Values estimated by a neural network for materials that may not exist (not simulated directly)

rhombohedral ScAl2CON (R3m, #160) by ML-r2SCAN+U => high-frequency dielectric constant ε_∞ 6.15
monoclinic Al4TaNb3O16 (Pm, #6) by ML-HSE06 => high-frequency dielectric constant ε_∞ 3.95
monoclinic K12As3PS16 (P21, #4) by ML-r2SCAN => high-frequency dielectric constant ε_∞ 3.54
tetragonal Bi4Si2O7Se3 (I41/amd, #141) by ML-HSE06 => high-frequency dielectric constant ε_∞ 7.15
Hf7POsRhO20 (I-42m) by ML-r2SCAN => high-frequency dielectric constant ε_∞ 5.54
KBa3PrZr3WO14 (P21/m) by ML-r2SCAN => r2SCAN electronic dielectric constant 4.47
monoclinic Tm2MgGeO6 (P21/c, #14) by ML-HSE06 => high-frequency dielectric constant ε_∞ 3.71
monoclinic Ca11ThC24 (C2/m, #12) by ML-r2SCAN => high-frequency dielectric constant ε_∞ 6.20
orthorhombic Ag2PdSe2 (Cmc21, #36) by ML-HSE06 => high-frequency dielectric constant ε_∞ 12.8
triclinic AuGaZrO4 (P-1, #2) by ML-HSE06 => high-frequency dielectric constant ε_∞ 4.69
orthorhombic In2O2(TeO3) (P21212, #18) by ML-r2SCAN => r2SCAN electronic dielectric constant 4.39
triclinic RaSrYTaO6 (P1, #1) by ML-r2SCAN => r2SCAN electronic dielectric constant 4.20
tetragonal PrSCl (P4/nmm, #129) by ML-r2SCAN => high-frequency dielectric constant ε_∞ 5.46
monoclinic Bi2ScAlO6 (P21/c, #14) by ML-r2SCAN => high-frequency dielectric constant ε_∞ 6.05
Mn4Nb3Cr3Sn2O24 (P1) by ML-r2SCAN+U and HSE06 => high-frequency dielectric constant ε_∞ 5.37
orthorhombic Rb2AgI3 (Pnma, #62) by ML-r2SCAN => r2SCAN electronic dielectric constant 3.33
EuPa7O19 (P321) by ML-r2SCAN => high-frequency dielectric constant ε_∞ 5.45
triclinic MgCdHg2S4 (P-1, #2) by ML-r2SCAN => r2SCAN electronic dielectric constant 6.13
monoclinic Sr5Ge2Sb2 (C2, #5) by ML-HSE06 => high-frequency dielectric constant ε_∞ 10.9
monoclinic Sr3In4Mo3N12 (P21, #4) by ML-HSE06 => high-frequency dielectric constant ε_∞ 5.52
triclinic Co4In2O9 (P1, #1) by ML-HSE06 => high-frequency dielectric constant ε_∞ 5.77
β-Rb2C2O4 by ML-HSE06 => high-frequency dielectric constant ε_∞ 2.30
tetragonal Li2Zr3Pt2TiIn3 (I-4m2, #119) by ML-HSEsol => high-frequency dielectric constant ε_∞ 18.7
monoclinic Sm3AlGa2S8 (Cc, #9) by ML-HSE06 => high-frequency dielectric constant ε_∞ 6.45
triclinic ZnCuPd4F12 (P-1, #2) by ML-PBEsol+U => high-frequency dielectric constant ε_∞ 3.49
trigonal Cu3Al3Ge2NbO14 (P321, #150) by ML-r2SCAN => high-frequency dielectric constant ε_∞ 3.79
triclinic AgCr(PO4)2 (P-1, #2) by ML-HSE06 => high-frequency dielectric constant ε_∞ 5.05
rhombohedral AuIn2GaO5 (R3m, #160) by ML-HSE06 => high-frequency dielectric constant ε_∞ 4.46
Al7GaH5N8F35 (C2/c) by ML-HSE06 => high-frequency dielectric constant ε_∞ 1.92
rhombohedral Zn3Hg4SnTe8 (R3m, #160) by ML-r2SCAN => high-frequency dielectric constant ε_∞ 12.0
Ca4Sn3O10 (I4/mmm) by ML-HSE06 => high-frequency dielectric constant ε_∞ 3.55
tetragonal BaAu2Te2 (I-4, #82) by ML-r2SCAN and r2SCAN+rVV10 => high-frequency dielectric constant ε_∞ 10.5